Neural-network predictions for materials that may not exist.

At the ML model of the study of a defect (r2SCAN, against HSE06's band edges) level, interstitial H in GaAs (space group F-43m) (remark: further charges may be stable) shows a defect formation energy E_f (EF at midgap, most favorable chemical potentials) of 2.21 eV.

At the ML-HSE06+SOC level, the Hg0.25Zn0.625Cd0.125S–Zn0.5625Cd0.1875Mg0.25S0.625Se0.375 heterointerface (substrate: GaAs(001)) (remark: this method failed a lab check) shows a valence band discontinuity ΔEv (positive if higher in Hg0.25Zn0.625Cd0.125S) of 0.12 eV.

At the ML-r2SCAN level, Cu2Ni5Co2 (space group C2/m) shows an enthalpy of formation of 0.04 eV atom⁻¹.

According to ML-r2SCAN, amorphous Cu0.8N0.2 (remark: a learned potential made the glass; the modulus is about 15% above a fully relaxed glass's) has a Young's modulus E of 69 GPa.

At the ML-r2SCAN level, PaTi3Zr2CsO13(100) (space group P21/m) shows a γ_surf of 0.25 J/m².

At the ML-r2SCAN+rVV10 level, rhombohedral MgAl2Se4(0001) on top of rhombohedral Bi2Te2S(0001) (remark: this method failed a lab check) shows an interface separation energy of 0.22 J/m².

According to ML-r2SCAN+U, Fe2Zn5O8 (space group R3m) has a bulk elastic modulus of 155 GPa.

According to ML-r2SCAN+U, Ga3F8·2H2O (space group P-1) (remark: without LO-TO splitting) has a highest Γ-point phonon frequency of 3775 cm⁻¹.

At the ML-RPBE level, Al5U(111) (space group Cmmm) shows an O adsorption energy (RPBE) of -1.88 eV.

According to ML-r2SCAN with HSE06 band edges, Mg_Al in AlN (space group P63mc) (remark: further charges may be stable) has a (0/-1) thermodynamic transition level above the valence band edge of 0.95 eV.

At the ML-r2SCAN level, AgSr2Ge (space group P3m1) shows a bulk elastic modulus of 24.8 GPa.

At the ML-r2SCAN level, Ca14Co59Fe4Si23 glass (remark: a learned potential made the glass) shows a mass density of 5.84 g/cm3.

According to ML-r2SCAN, Mn2BeN3 (space group Immm) has an enthalpy of formation of -0.61 eV atom⁻¹.

At the ML-r2SCAN+rVV10 with HSE06 band edges level, cubic PbS(100) on top of monoclinic As2Te3(100) shows a valence band discontinuity ΔEv (positive if higher in PbS) of 0.46 eV.

At the ML-r2SCAN+rVV10 level, monolayer SnS2 supported on Cr(110) shows an ideal work of separation (unrelaxed) of 7.60 J/m².

According to ML-r2SCAN, HfY2O5(100) (space group Cmcm) (from the bulk band edges) has a VBM depth below vacuum of 5.67 eV.

At the ML-r2SCAN+rVV10 level, KGe3O4(111) (space group Cmmm) shows a γ_surf of 0.36 J/m².

At the ML-r2SCAN level, YPd4Si2 (space group P42/mnm) shows an estimated bandgap of 0.00 eV.

At the ML model of a learned potential level, amorphous Si55Ta34Y11 oxynitride with 20% N shows a mass density of 4.63 g/cm3.

At the ML-r2SCAN level, ordered Hg0.2Cd0.8Te(112) (space group I-4) shows a VBM depth below vacuum of 5.46 eV.

At the ML-HSE06 level, Mg_Er in CuErS2 (space group Pnma) (remark: further charges may be stable; 4f levels left out) shows a (0/-1) thermodynamic transition level above the valence band edge of 0.08 eV.

At the ML-r2SCAN with HSE06 band edges level, Zr3Au on ZnS(001) (remark: this method failed a lab check) shows a barrier height ΦBn of 0.93 eV.

According to ML-r2SCAN, amorphous As81Y19 oxide (remark: a learned potential made the glass) has an estimated Eg including tail states of 3.45 eV.

At the ML-r2SCAN with HSE06 band edges level, Sb on Mg's site in Mg2NF (space group I41/amd) (in the growth that favours it most) (remark: further charges may be stable) shows a defect formation energy at mid-gap of 2.90 eV.

At the ML-HSE06 level, Sb_i in Sb3AsS6 (space group P21/m) (remark: further charges may be stable) shows a (0/-1) thermodynamic transition level above the valence band edge of 0.80 eV.

According to ML-HSE06, UNaB3H13 (space group P-31m) has an estimated bandgap of 2.91 eV.

At the ML-r2SCAN+rVV10 with HSE06 band edges level, monolayer WS2 supported on Ni(100) (remark: this method failed a lab check) shows a barrier height ΦBn of 0.86 eV.

At the ML-r2SCAN level, K2RbMn3V3O12 (space group R-3m) shows a bulk elastic modulus of 75 GPa.

According to ML-r2SCAN+rVV10, hexagonal Sc2O2S(0001) on top of tetragonal WSi2(110), lattice match 4 (remark: this method failed a lab check) has an interface separation energy of 1.24 J/m².

According to ML-r2SCAN+rVV10 with HSE06 band edges, cubic TbAs(100) on a cubic SrZrO3(100) substrate (remark: this method failed a lab check; 4f levels left out) has a barrier height ΦBn of 1.34 eV.

According to ML-HSE06+SOC, the InxGa1−xP (x = 0.1875)–InP heterointerface (substrate: In0.1875Al0.8125As(001)) (remark: this method failed a lab check) has a valence band discontinuity ΔEv (positive if higher in In0.1875Ga0.8125P) of 0.08 eV.

At the ML-r2SCAN level, NbHf2Sc3N6 (space group C2/m) shows a shear modulus G of 178 GPa.